ZrPtO4 (Pmmm), Cl on O's site, in the growth that favours it most / ML-r2SCAN with HSE06 band edges (remark: further charges may be stable) / defect formation energy at the valence band maximum (q = -1): 5.34 eV
monoclinic strontium titanium oxide Sr₂TiO₄ (P2₁/c, No. 14), vanadium-for-titanium substitution, in the growth environment that most promotes this defect / ML-r2SCAN with HSE06 band edges (remark: further charges may be stable) / defect formation energy at the valence band maximum (q = -1): 4.82 eV
tetragonal Ga₂GeTe (I-42d, No. 122), P_Ge, in the growth environment that most promotes this defect / ML-r2SCAN+rVV10 with HSE06 band edges (remark: further charges may be stable) / defect formation energy at the valence band maximum (q = -1): 2.46 eV
zircon-type ErPO₄, N_O, in the growth environment that most promotes this defect / ML-r2SCAN with HSE06 band edges (remark: further charges may be stable) / defect formation energy at the valence band maximum (q = -1): 5.10 eV
RbBePO4 (Pna21), interstitial O, in the growth that favours it most / ML-r2SCAN with HSE06 band edges (remark: further charges may be stable) / defect formation energy at the valence band maximum (q = -1): 6.76 eV
rhombohedral GeSe (R3m, No. 160), Ba_Ge, in the growth environment that most promotes this defect / ML-r2SCAN+rVV10 with HSE06 band edges (remark: further charges may be stable) / defect formation energy at the valence band maximum (q = -1): 2.70 eV
tetragonal ordered Ga₀.₅Al₀.₅P (P-4m2, No. 115), Mg_Ga, in the growth environment that most promotes this defect / ML-r2SCAN with HSE06 band edges (remark: further charges may be stable) / defect formation energy at the valence band maximum (q = -1): 1.68 eV
AgGaTeSe (Cc), Mg on Ga's site, in the growth that favours it most / ML-r2SCAN+rVV10 with HSE06 band edges (remark: further charges may be stable) / defect formation energy at the valence band maximum (q = -1): 1.24 eV
cubic calcium lead fluoride CaPbF₆ (Fm-3m, No. 225), Co_Pb, in the growth environment that most promotes this defect / ML-r2SCAN with HSE06 band edges (remark: further charges may be stable) / defect formation energy at the valence band maximum (q = -1): 4.78 eV
tetragonal Ba₂ThSi₈O₂₀ (I422, No. 97), Y_Th, in the growth environment that most promotes this defect / ML-r2SCAN with HSE06 band edges (remark: further charges may be stable) / defect formation energy at the valence band maximum (q = -1): 3.77 eV
trigonal yttrium copper selenide YCuSe₂ (P3m1, No. 156), Sc_Y, in the growth environment that most promotes this defect / ML-r2SCAN+rVV10 with HSE06 band edges (remark: further charges may be stable) / defect formation energy at the valence band maximum (q = -1): 2.15 eV
hexagonal WOS (P-6m2, No. 187), V_S, in the growth environment that most promotes this defect / ML-r2SCAN+rVV10 with HSE06 band edges (remark: further charges may be stable) / defect formation energy at the valence band maximum (q = -1): 3.34 eV
C9H14N4O4 (P21), C vacancy, in the growth that favours it most / ML-r2SCAN+rVV10 with HSE06 band edges (remark: further charges may be stable) / defect formation energy at the valence band maximum (q = -1): 5.23 eV
monoclinic Mn₂MoO₄(PoO₃)₂ (P2₁/c, No. 14), Oᵢ, in the growth environment that most promotes this defect / ML-r2SCAN+rVV10 with HSE06 band edges (remark: further charges may be stable) / defect formation energy at the valence band maximum (q = -1): 3.90 eV
SrSiO3 (P-1), P on Si's site, in the growth that favours it most / ML-r2SCAN with HSE06 band edges (remark: further charges may be stable) / defect formation energy at the valence band maximum (q = -1): 6.68 eV
monoclinic ordered Ga₀.₁₂₅Al₀.₈₇₅N (Cm, No. 8), Ge_Ga, in the growth environment that most promotes this defect / ML-r2SCAN with HSE06 band edges (remark: further charges may be stable) / defect formation energy at the valence band maximum (q = -1): 7.31 eV
triclinic Ge₃ZrO₈ (P1, No. 1), Oᵢ, in the growth environment that most promotes this defect / ML-r2SCAN with HSE06 band edges (remark: further charges may be stable) / defect formation energy at the valence band maximum (q = -1): 6.02 eV
monoclinic BaGeO₃ (C2/c, No. 15), N_O, in the growth environment that most promotes this defect / ML-r2SCAN with HSE06 band edges (remark: further charges may be stable) / defect formation energy at the valence band maximum (q = -1): 5.14 eV
orthorhombic barium titanium sulfide Ba₂TiS₄ (Pnma, No. 62), Cuᵢ, in the growth environment that most promotes this defect / ML-r2SCAN+rVV10 with HSE06 band edges (remark: further charges may be stable) / defect formation energy at the valence band maximum (q = -1): 4.54 eV
α-GaGeTe, F_Te, in the growth environment that most promotes this defect / ML-r2SCAN+rVV10 with HSE06 band edges (remark: further charges may be stable) / defect formation energy at the valence band maximum (q = -1): 1.78 eV
monoclinic yttrium hafnium oxide Y₄Hf₃O₁₂ (P2/c, No. 13), Yᵢ, in the growth environment that most promotes this defect / ML-r2SCAN with HSE06 band edges (remark: further charges may be stable) / defect formation energy at the valence band maximum (q = -1): 11.30 eV
SrAg2SiS4 (I222), La on Sr's site, in the growth that favours it most / ML-r2SCAN with HSE06 band edges (remark: further charges may be stable) / defect formation energy at the valence band maximum (q = -1): 3.05 eV
CdSiP2 (I-42d), Ce on Cd's site, in the growth that favours it most / ML-r2SCAN with HSE06 band edges (remark: further charges may be stable) / defect formation energy at the valence band maximum (q = -1): 4.95 eV
Sr2Bi2Se5 (C2), interstitial H, in the growth that favours it most / ML-r2SCAN+rVV10 with HSE06 band edges (remark: further charges may be stable) / defect formation energy at the valence band maximum (q = -1): 2.80 eV
monoclinic BaAu₂GeS₄ (C2/m, No. 12), V_Ba, in the growth environment that most promotes this defect / ML-r2SCAN+rVV10 with HSE06 band edges (remark: further charges may be stable) / defect formation energy at the valence band maximum (q = -1): 2.00 eV
tetragonal scandium gallium aluminum phosphide ScGa₁₁Al₄P₁₆ (I-42m, No. 121), Mg_Sc, in the growth environment that most promotes this defect / ML-r2SCAN+rVV10 with HSE06 band edges (remark: further charges may be stable) / defect formation energy at the valence band maximum (q = -1): 1.24 eV
tetragonal LaLiOS (P4/nmm, No. 129), Mn_La, in the growth environment that most promotes this defect / ML-r2SCAN with HSE06 band edges (remark: further charges may be stable) / defect formation energy at the valence band maximum (q = -1): 3.12 eV
orthorhombic Mg₄Ta₂Ni₃Sn₂Se₁₆ (Pbam, No. 55), Al_Ta, in the growth environment that most promotes this defect / ML-r2SCAN with HSE06 band edges (remark: further charges may be stable) / defect formation energy at the valence band maximum (q = -1): 1.80 eV
CdSbP (C2), Si on P's site, in the growth that favours it most / ML-r2SCAN+rVV10 with HSE06 band edges (remark: further charges may be stable) / defect formation energy at the valence band maximum (q = -1): 1.74 eV
triclinic CH₆N₆O₅ (P-1, No. 2), Nᵢ, in the growth environment that most promotes this defect / ML-r2SCAN with HSE06 band edges (remark: further charges may be stable) / defect formation energy at the valence band maximum (q = -1): 6.43 eV
orthorhombic ordered Cd₀.₂Zn₀.₈Se₀.₈S₀.₂ (Imm2, No. 44), Hᵢ, in the growth environment that most promotes this defect / ML-r2SCAN with HSE06 band edges (remark: further charges may be stable) / defect formation energy at the valence band maximum (q = -1): 3.97 eV